formula & symmetry & functional & effective hole mass [mₑ] \\
\hline
ScMnSbO6 & P312 & ML-r2SCAN+U & 3.8 \\
B$_{2}$O$_{3}$ & R3m, No. 160 & ML-r²SCAN & 3.14 \\
C$_{5}$H$_{5}$NICl & P-1, No. 2 & ML-r2SCAN+rVV10 & 3.9 \\
RbPuCo$_{2}$WO$_{7}$ & P2/m, No. 10 & ML-r²SCAN & 10.5 \\
La3ScGa2Cu2S10 & P1 & ML-r²SCAN & 1.46 \\
Ca$_{3}$SeF$_{3}$ & R-3, No. 148 & ML-r²SCAN & 5.9 \\
CoMnSb$_{4}$O$_{8}$ & F-43m, No. 216 & ML-r²SCAN & 6.7 \\
WOF4 & R-3 & ML-r²SCAN & 15.6 \\